# Learned estimates of DFT results for possibly hypothetical materials

ML-r2SCAN, quasi-harmonic to first order gives UFe4Te5O4 (R-3c) a r2SCAN-calculated average linear thermal expansivity at T = 300 K of 12.8 ppm/K. ML-DFT-r2SCAN gives Th3Ge2S (P2_12_12_1) a predicted E_gap of 0.00 eV. ML-r2SCAN+rVV10 with HSE06 band edges predicts that a native sulfur interstitial in K3Bi2ScS6 (C2/m) (at the allowed chemical potentials that minimize its formation energy) (remark: further charges may be stable) has a midgap formation energy of 1.09 eV. ML-DFT-HSE06 predicts that Rh2PdSi (Pn-3m) has a predicted E_gap of 0.00 eV. ML-r2SCAN+rVV10 predicts that a neutral missing strontium atom in Ba2SrSb2 (P-3m1) (Sr-rich limit) has an E_f of 3.36 eV. ML-r2SCAN, quasi-harmonic to first order gives CsNaThO3 (P21/m) a r2SCAN-calculated average linear thermal expansivity at T = 300 K of 15.6 ppm/K. ML-DFT-HSE06 gives a magnesium-on-hydrogen substitution in C2HCsN8 (Pc) (remark: further charges may be stable) an ε(0/-1) − Ev of 3.23 eV. ML-DFT-r2SCAN gives the ruthenium/aluminum arsenide (001) interface an interfacial energy γ of 1.42 J/m2. ML-DFT-r2SCAN predicts that Mn3Cu3Te2S2 (P2_1/m) has a G-modulus of 19.3 GPa. ML-r2SCAN+rVV10 gives Na14Si3Pt21S35 (Fmmm) (remark: without LO-TO splitting) a top zone-centre optical mode of 470 cm^-1. ML-DFT-r2SCAN predicts that Li3La3CdO8 (P2/m) has a static dielectric constant of 26.1. ML-r2SCAN+rVV10 predicts that NaCrTe2 (R3m) (T = 300 K) has an isotopically pure lattice thermal conductivity of 3.3 W/mK.